Machine-learning estimates, not calculations

ML-predicted HSE06 gives the nearest-neighbour pair of C on the N sublattice and Na occupying one Si site in β-Si3N4 (remark: shallow levels aren't counted) a transition level above valence band (-3/-4) of 4.33 eV.

estimated HSE06 gives the N_O-Ta_Al complex in alpha-Al2O3 (remark: shallow levels aren't counted) a transition level above valence band (+5/+3) of 0.31 eV.

surrogate HSE06 gives Mg at a site normally held by Ga in the first coordination shell of interstitial Fe in zinc-blende GaAs a binding energy (Fermi level at mid-gap) of 0.5 eV.

ML-predicted HSE06 gives a complex of Be replacing a C atom and a Li_i interstitial in 4H-SiC a binding energy evaluated at the conduction band's bottom of 1.79 eV.

estimated HSE06 predicts that a Li_i interstitial beside a Li_i interstitial in germanium (remark: shallow levels aren't counted) has a depth of the +2/0 level below the CBM of 0.12 eV.

ML-estimated r2SCAN gives diffusing N interstitials with charge -3 in LaAlO3 (rhombohedral) a hopping barrier for long-range diffusion of 1.66 eV.

surrogate HSE06 predicts that an extra, interstitial carbon atom next to a lithium interstitial in monoclinic ZrO2 has a fixed-charge binding energy (q = +1) of 0.37 eV.

surrogate HSE06 gives interstitial Li immediately neighbouring a single Ta atom replacing Al in wurtzite AlN [P63mc] (remark: shallow levels aren't counted) an energy of the 0/-1 transition above the valence band top of 4.79 eV.

ML-HSE06 predicts that the Mg_Ge substitutional defect as a nearest neighbour of Hf at a site normally held by Ge in α-quartz GeO2 [P3121] (remark: shallow levels aren't counted) has a thermodynamic charge transition level (-1/-2) from the valence band of 3.2 eV.

estimated HSE06 predicts that one F atom in place of a host Sb atom directly beside Fe at an interstitial site in zinc-blende GaSb has a binding energy when E_F lies at mid-gap of 0.68 eV.

ML-HSE06 gives a complex of substitutional Cu on the Ga sublattice and a P_O substitution in β-Ga2O3 (remark: shallow levels aren't counted) a transition level above valence band (+3/+1) of 2.31 eV.

ML-HSE06 gives a Cr_i interstitial beside S replacing a N atom in wurtzite GaN a binding energy (Fermi level at the valence band's top) of -1.78 eV.